Estimated by a model fitted to DFT

| compound | space group | system | functional | result |
|---|---|---|---|---|
| zinc-blende ZnS | F-43m | interstitial cobalt beside a vacancy on the zinc site | ML-predicted HSE06 | pair binding energy for a Fermi level at mid-gap 1.77 eV |
| hexagonal La2O3 | - | Mo on La's site next to Te on O's site | estimated HSE06 | association energy for Mo_La(-2) + Te_O(0) → Mo_La–Te_O(-2) 1.61 eV |
| α-quartz GeO2 | P3121 | one N atom in an interstitial position in the first coordination shell of a single Cl interstitial | ML-HSE06 | binding energy of the complex formed via Cl_i(0) + N_i(0) → Cl_i–N_i(0) 2.42 eV |
| diamond cubic Si | Fd-3m | single K interstitial directly beside N occupying one Si site | surrogate HSE06 | association energy for N_Si(0) + K_i(+1) → N_Si–K_i(+1) 0.43 eV |
| cassiterite (SnO2) | - | nearest-neighbour pair of the C-on-O substitution and Hf on the Sn sublattice | estimated HSE06 | binding energy (positive if they attract) (Fermi level at the valence band's top) 0.34 eV |
| monoclinic ZrO2 | - | Hf in place of one Zr atom next to substitutional Re on the Zr sublattice | surrogate HSE06 | binding energy (positive if they attract) (Hf_Zr(0) + Re_Zr(0) → Hf_Zr–Re_Zr(0)) 0 eV |
| CaF2 | Fm-3m | complex of substitutional nitrogen on the fluorine sublattice and a copper atom at an interstitial site | ML-estimated HSE06 | complex binding energy for total charge -1 2.3 eV |
| α-Al2O3 | - | complex of a Na atom occupying an Al site and Y in place of one Al atom | ML-predicted HSE06 | binding energy (positive if they attract) (between neutral defects) 0.53 eV |
| 2H-MoS2 | P63/mmc | Ag on Mo's site next to Fe on Mo's site | ML-estimated HSE06 | binding energy at E_F = mid-gap 0.12 eV |
| monoclinic Ga2O3 | - | S occupying one O site paired with a single Mn atom replacing Ga at nearest-neighbour distance | surrogate HSE06 | binding energy (positive if they attract) (between neutral defects) 0.14 eV |
| 2H-AlN | - | Al on N's site next to Be on Al's site | surrogate HSE06 | defect-pair binding energy for Al_N(+5) + Be_Al(0) → Al_N–Be_Al(+5) 3.7 eV |
| bixbyite Y2O3 | - | single Be atom replacing Y in the first coordination shell of the Ga-on-Y substitution | ML-estimated HSE06 | reaction energy gain for Be_Y(+1) + Ga_Y(0) → Be_Y–Ga_Y(+1) 0.91 eV |
| HfSiO4 | I41/amd | complex of a Fe atom occupying a Si site and interstitial O | estimated HSE06 | binding energy of the pair in charge state -1 0.66 eV |
| wurtzite ZnO | - | As on O's site next to a vacancy of Zn | ML-HSE06 | binding energy (positive if they attract) (Fermi level at the conduction band's bottom) 0.62 eV |
| α-quartz SiO2 | - | first-neighbour pair formed by Cu at an interstitial site and the Ag_Si substitutional defect | ML-predicted HSE06 | binding energy (Fermi level at mid-gap) 3.4 eV |
| monoclinic HfO2 | - | Ta_Hf-W_Hf pair | surrogate HSE06 | binding energy for E_F pinned at the host's own trapped hole's level -0.27 eV |